Machine-learning estimates, not calculations

{"formula": "cubic O3Y2", "case": "Sn_Y–Ca_Y pair", "xc": "ML-estimated DFT-HSE06", "binding energy (positive if they attract) (Ca_Y(-1) + Sn_Y(+1) → Ca_Y–Sn_Y(0)) [eV]": 0.39}
{"formula": "beta-Ga2O3", "sg": "C2/m", "case": "F on O's site next to interstitial N", "xc": "ML-estimated DFT-HSE06", "binding energy (positive if they attract) (between neutral defects) [eV]": 2.41}
{"formula": "ceria (CeO2)", "sg": "Fm-3m", "case": "P on Ce's site next to Ti on Ce's site", "xc": "estimated DFT-HSE06", "binding energy (positive if they attract) (P_Ce(+2) + Ti_Ce(+1) → P_Ce–Ti_Ce(+3)) [eV]": 0.6}
{"formula": "3C-SiC", "sg": "F-43m", "case": "Be on Si's site next to interstitial Cu", "xc": "surrogate DFT-HSE06", "binding energy (positive if they attract) (Be_Si(-1) + Cu_i(+1) → Be_Si–Cu_i(0)) [eV]": 1.73}
{"formula": "α-quartz SiO2", "sg": "P3221", "case": "As on O's site next to Re on Si's site", "xc": "ML-DFT-HSE06", "binding energy (positive if they attract) (between neutral defects) [eV]": 3.28}
{"formula": "rhombohedral LaAlO3", "sg": "R-3c", "case": "As on O's site next to interstitial F", "xc": "ML-DFT-HSE06", "binding energy (positive if they attract) (As_O(+5) + F_i(+1) → As_O–F_i(+6)) [eV]": 2.32}
{"formula": "sapphire (Al2O3)", "case": "H_i–Cu_i pair", "xc": "ML-DFT-HSE06", "binding energy (positive if they attract) (Cu_i(+1) + H_i(-1) → Cu_i–H_i(0)) [eV]": 1.27}
{"formula": "monoclinic HfO2", "sg": "P21/c", "case": "Si_Hf–C_Hf pair", "xc": "ML-predicted DFT-HSE06", "binding energy (positive if they attract) (C_Hf(-2) + Si_Hf(0) → C_Hf–Si_Hf(-2)) [eV]": 1.14}
{"formula": "zinc-blende Si0.5Ge0.5", "case": "Mn_i–As_Si pair, an ordered alloy", "xc": "surrogate DFT-HSE06", "binding energy (positive if they attract) (between neutral defects) [eV]": 0.34}
{"formula": "InGaZnO4", "sg": "P2/m", "case": "Al on Zn's site next to interstitial vanadium (V, which isn't a vacancy), an ordered alloy", "xc": "ML-estimated DFT-HSE06", "binding energy (positive if they attract) (Al_Zn(+1) + vanadium_i(+2) → Al_Zn–vanadium_i(+3)) [eV]": -0.77}
{"formula": "AsGa", "case": "F_i–Si_As pair", "xc": "ML-DFT-HSE06", "binding energy (positive if they attract) (Si_As(-1) + F_i(+1) → Si_As–F_i(0)) [eV]": 0.92}
{"formula": "Si", "case": "N_i–Pd_Si pair", "xc": "ML-DFT-HSE06", "binding energy (positive if they attract) (Pd_Si(-1) + N_i(0) → Pd_Si–N_i(-1)) [eV]": 1.5}
{"formula": "TeZn", "case": "W_Zn–O_Te pair", "xc": "surrogate DFT-HSE06", "binding energy (positive if they attract) (Fermi level at the valence band's top) [eV]": 0.33}
{"formula": "cubic O3Sc2", "sg": "Ia-3", "case": "Na_i–Zn_Sc pair", "xc": "ML-DFT-HSE06", "binding energy (positive if they attract) (Zn_Sc(+1) + Na_i(+1) → Zn_Sc–Na_i(+2)) [eV]": 0.26}
{"formula": "hexagonal BN", "case": "Ta_B–As_N pair", "xc": "estimated DFT-HSE06", "binding energy (positive if they attract) (between neutral defects) [eV]": 1.37}
{"formula": "wurtzite ZnO", "sg": "P63mc", "case": "C on O's site next to interstitial Ni", "xc": "ML-predicted DFT-HSE06", "binding energy (positive if they attract) (Fermi level at the valence band's top) [eV]": -1.38}
{"formula": "rutile O2Sn", "sg": "P42/mnm", "case": "Sr_Sn–F_O pair", "xc": "ML-predicted DFT-HSE06", "binding energy (positive if they attract) (F_O(+1) + Sr_Sn(+1) → F_O–Sr_Sn(+2)) [eV]": 0.62}
{"formula": "GaN", "case": "Si_Ga–Na_Ga pair", "xc": "ML-estimated DFT-HSE06", "binding energy (positive if they attract) (Fermi level at the valence band's top) [eV]": 0.37}
{"formula": "tetragonal O3SrTi", "case": "Ni_i–Ca_Ti pair", "xc": "ML-estimated DFT-HSE06", "binding energy (positive if they attract) (between neutral defects) [eV]": 3.63}
{"formula": "monoclinic ordered Hf0.5Zr0.5O2", "sg": "Pc", "case": "Re_Hf–Mn_Hf pair, an ordered alloy", "xc": "ML-predicted DFT-HSE06", "binding energy (positive if they attract) (Mn_Hf(-2) + Re_Hf(-1) → Mn_Hf–Re_Hf(-3)) [eV]": 0.06}
{"formula": "2H-Se2W", "sg": "P63/mmc", "case": "Sc_W–In_W pair", "xc": "ML-estimated DFT-HSE06", "binding energy (positive if they attract) (between neutral defects) [eV]": 0.79}
{"formula": "m-O2Zr", "case": "W_Zr–Sr_Zr pair", "xc": "surrogate DFT-HSE06", "binding energy (positive if they attract) (Sr_Zr(-2) + W_Zr(-1) → Sr_Zr–W_Zr(-3)) [eV]": -0.23}
{"formula": "AlN", "case": "Zr_Al–O_N pair", "xc": "ML-predicted DFT-HSE06", "binding energy (positive if they attract) (O_N(-1) + Zr_Al(0) → O_N–Zr_Al(-1)) [eV]": 1.57}
{"formula": "2H-WS2", "sg": "P63/mmc", "case": "Zn on W's site next to interstitial Na", "xc": "surrogate DFT-HSE06", "binding energy (positive if they attract) (Zn_W(-2) + Na_i(+1) → Zn_W–Na_i(-1)) [eV]": 1.15}